Machine-learning estimates, not calculations

compound  system  theory  remark  result
monoclinic HfO₂  tungsten incorporated on the hafnium sublattice complexed with an interstitial manganese atom (W(Hf)–Mnᵢ)  ML-estimated hybrid DFT (HSE06)  shallow levels aren't counted  transition level above valence band (+2/+1) 3.02 eV
4H-SiC  fluorine incorporated on the carbon sublattice complexed with magnesium incorporated on the silicon sublattice (F(C)–Mg(Si))  ML-hybrid DFT (HSE06)  shallow levels aren't counted  transition level above valence band (+1/0) 1.83 eV